A fitted model's guesses

When the K (110)/SiO<sub>2</sub> (101) (α-cristobalite type) interface is calculated with ML-r2SCAN+rVV10 with HSE06 band edges, the Φ<sub>Bn</sub> is 1.79 eV.
We ran ML-r2SCAN+rVV10 with HSE06 band edges on the CuZn (110)/rock salt-type KCl (110) interface and found that its Φ<sub>Bn</sub> is 2.99 eV.
We ran ML-r2SCAN+rVV10 with HSE06 band edges on Bi(0001) on LaAlO3(10−10) (rhombohedral perovskite structure) and found that its Φ<sub>Bn</sub> is 2.05 eV.
We ran ML-r2SCAN+rVV10 with HSE06 band edges on Sb(0001) on Ta2O5(100) (B-type pentoxide structure) and found that its Φ<sub>Bn</sub> is 0.59 eV.